Values estimated by a neural network (not calculations).

ML-r2SCAN+rVV10 with HSE06 band edges run on tetragonal TiAl(110)/cubic PbS(110) Schottky contact (remark: this method failed a lab check) finished: n-type barrier height = -0.24 eV
ML-r2SCAN+rVV10 with HSE06 band edges run on Fm-3m ScS(100) on P63/m Si3N4(10-10) (remark: this method failed a lab check) finished: n-type barrier height = 3.18 eV
ML-r2SCAN+rVV10 with HSE06 band edges run on orthorhombic ZrSi(010)/orthorhombic ZnSiN2(010) Schottky contact (remark: this method failed a lab check) finished: n-type barrier height = 2.16 eV
ML-r2SCAN+rVV10 with HSE06 band edges run on R3m NiS(02-21) on I-42m Cu2CdSnTe4(101) (remark: this method failed a lab check) finished: n-type barrier height = 0.27 eV